Estimated by a model fitted to DFT

Q: What does ML-predicted HSE06 give for the Cu_i defect paired with the W_Hf substitutional defect at nearest-neighbour distance in monoclinic HfO2 (remark: shallow levels aren't counted)?
A: The ε(+3/+2) measured down from the conduction band edge is 3.1 eV.

Q: What does estimated HSE06 give for substitutional gold on the silicon sublattice paired with phosphorus on the silicon site in 4H-SiC (remark: shallow levels aren't counted)?
A: The ε(+1/0) referenced to the valence band edge is 0.43 eV.

Task: estimate the surrogate HSE06 result for the 1NN complex of Ti on the Al sublattice with Be occupying one Al site in corundum (Al2O3) (remark: shallow levels aren't counted).
Answer: -1/-2 ionization level above the VBM 6.82 eV

Task: estimate the estimated HSE06 result for Ag on Si's site next to Pt on Si's site in diamond cubic Si [Fd-3m] (remark: shallow levels aren't counted).
Answer: +1/0 level, VBM-referenced 0.3 eV

Q: What does surrogate HSE06 give for one Ba atom in place of a host Zn atom with a vacant S site as its nearest neighbour in zinc-blende ZnS?
A: The binding energy of the 0 complex is 1.22 eV.

Q: What does surrogate HSE06 give for the nearest-neighbour pair of interstitial N and substitutional Y on the Ga site in wurtzite GaN (remark: shallow levels aren't counted)?
A: The E_C − ε(+1/0) is 1.49 eV.

Task: estimate the ML-HSE06 result for W at a site normally held by Zr and Ge at a site normally held by Zr on neighbouring sites in monoclinic ZrO2.
Answer: fixed-charge binding energy (q = +1) 0.25 eV

Q: What does ML-estimated r2SCAN give for vacancy-mediated Nb diffusion in Ag [Fm-3m] (fcc, on Ag's site, paired with a vacancy of Ag)?
A: The migration barrier is 0.65 eV.

Task: estimate the ML-r2SCAN result for Fe on interstitial sites [+2] in β-Si3N4.
Answer: migration energy 0.35 eV

Q: What does ML-predicted HSE06 give for a complex of a single N atom replacing P and the Al_In substitutional defect at nearest-neighbour separation in zinc-blende InP [F-43m]?
A: The binding energy (positive if they attract) (Fermi level at the valence band's top) is 0 eV.

Task: estimate the ML-estimated HSE06 result for a single Cl interstitial with Ag occupying one Al site as its nearest neighbour in zinc-blende AlAs.
Answer: binding energy for Ag_Al(-1) + Cl_i(+1) → Ag_Al–Cl_i(0) 0.85 eV

Task: estimate the ML-HSE06 result for a nearest-neighbor pair of Si on the C site and a Nb_C substitution in C [Fd-3m].
Answer: binding energy associated with Nb_C(-1) + Si_C(0) → Nb_C–Si_C(-1) -0.69 eV

Task: estimate the ML-predicted HSE06 result for one Y atom in place of a host Sn atom with one Hf atom in place of a host Sn atom as its nearest neighbour in α-SnO [P4/nmm].
Answer: Fermi-level-dependent binding energy at the conduction band's bottom 0.03 eV

Task: estimate the estimated HSE06 result for Y on the In sublattice and the B_Ga substitutional defect on neighbouring sites in crystalline InGaZnO4, with Ga and Zn ordered in rows.
Answer: binding energy (Fermi level at the valence band's top) 0.23 eV

Q: What does ML-estimated HSE06 give for a zirconium atom occupying a silicon site beside a scandium atom occupying a silicon site in α-quartz SiO2?
A: The binding energy (positive if they attract) (Sc_Si(+1) + Zr_Si(0) → Sc_Si–Zr_Si(+1)) is 0.67 eV.

Task: estimate the ML-estimated HSE06 result for interstitial Cl next to interstitial vanadium (V, which isn't a vacancy) in wurtzite ZnO [P63mc] (remark: shallow levels aren't counted).
Answer: (4+/3+) CTL above the VBM 0.78 eV